Estimates, from a fitted model

For each compound: ML-estimated dielectric constant; ML-estimated band gap [eV]; ML-estimated thermal conductivity [W/(m K)]; ML-estimated hardness [GPa]; ML-estimated Debye temperature [K]
Dy0.04Er0.96PO4, 8.3, 8.45, 6.9, 7.7, 503
Yb3ClO4, 13.6, 3.91, 4.02, 6.1, 318
NaBi3Cl2O4, 24.0, 3.14, 1.08, 1.50, 215
SrHfSi3S9, 10.6, 3.07, 0.95, 3.14, 272
Ca2CuO7Si2, 9.4, 3.48, 3.37, 8.0, 483
Ba2TbNbY0.0005Ce0.0175O6.04 [I4/m], 40.0, 3.76, 2.43, 7.0, 407
Ba5Ta2.87Nb1.13O15, 29.0, 3.94, 1.52, 7.7, 369
CeTaBrO4, 18.7, 2.64, 2.61, 6.2, 320
Ba2Tb0.95Dy0.05NbCe0.018O6.04, 41.3, 3.73, 2.39, 7.2, 422
Ca2Cu2TeI2O6, 9.1, 1.94, 1.61, 3.15, 249
Ga0.8Fe2.2O4, 17.3, 1.27, 7.0, 8.8, 521
Mn2Co3Ge2PO13, 10.3, 2.49, 2.47, 7.4, 487
Hf2O(IO4)2, 12.9, 4.11, 1.82, 5.0, 267
CuF3Rb, 7.0, 3.24, 2.03, 2.31, 303
gold(I) fluoride (AuF), 6.2, 2.39, 2.04, 1.02, 109
Ca2MoO4 [Fd-3m], 14.4, 1.06, 4.99, 7.6, 480
Rb3LiTe2O8, 8.4, 3.91, 1.44, 2.41, 264
BaNb2Bi2O9, 180, 3.39, 1.30, 4.32, 349
cesium tellurate (Cs2TeO4), 7.0, 4.12, 1.21, 1.64, 172
PbZr0.84Ti0.16O3, 108, 3.70, 1.39, 5.4, 338
Nd2Sn2Mo7O28, 9.9, 3.14, 1.89, 4.89, 333
NdTiZnAsO7, 15.8, 3.38, 1.81, 6.7, 424
ErTa0.8Sb0.2O4, 17.5, 4.62, 2.24, 6.1, 409
Cr2FeS12P2, 8.3, 1.40, 2.55, 2.84, 273
CrSbO3, 24.6, 1.98, 3.18, 8.3, 442
NiSbS2, 21.2, 0.80, 2.96, 2.70, 280
YSbO4, 13.3, 4.29, 5.6, 6.8, 469
Ge3Tb2O9, 10.1, 4.97, 3.97, 8.9, 444
YTiSbO6, 17.9, 3.49, 4.91, 7.5, 511
Na1.6Ag0.4MoO4, 7.5, 3.42, 1.36, 2.75, 315
Ba2Sr9Fe7Ge2O25, 16.6, 2.45, 2.33, 5.5, 395
SrZrSi3O9, 8.0, 6.59, 2.52, 9.4, 558